Neural-network predictions for materials that may not exist (not simulated directly).

Q: What does ML-r2SCAN+rVV10 give for the (11-20) facet of hexagonal disodium selenide (Na2Se) in P6_3/mmc?
A: The surface energy is 0.44 J m-2.

Task: estimate the ML-r2SCAN result for monoclinic KBaHfTaO6 in C2/c (remark: without LO-TO splitting).
Answer: highest phonon wavenumber at q = 0 (without LO–TO splitting) 881 1/cm

Q: What does ML-r2SCAN+rVV10 give for a film of tetragonal Ga2Te5(121) on rhombohedral GeTe(11-20) (remark: this method failed a lab check)?
A: The work of separation W_sep is 0.48 J m-2.

Task: estimate the ML-r2SCAN result for orthorhombic La2YCo in Pnma.
Answer: intraband plasma frequency 1.70 eV

Q: What does ML-r2SCAN+rVV10 give for I4/mmm In(110) on C2/m TaTe2(20-1) (remark: this method failed a lab check)?
A: The work of separation W_sep is 0.59 J m-2.

Q: What does ML-r2SCAN+rVV10 give for Na(110)/CoO-terminated PtCoO2(01−11) (remark: this method failed a lab check)?
A: The work of separation W_sep is 2.02 J m-2.

Task: estimate the ML-r2SCAN result for the (112) surface of PrMo2SbO9 in C2/c (from the bulk band edges) (remark: 4f levels left out).
Answer: E_vac − E_VBM 7.37 eV

Task: estimate the ML-r2SCAN result for P and Al on each other's sites in K6Ba6In5AlP12 in P2/c (charge: 0).
Answer: formation energy of a close antisite pair 2.20 eV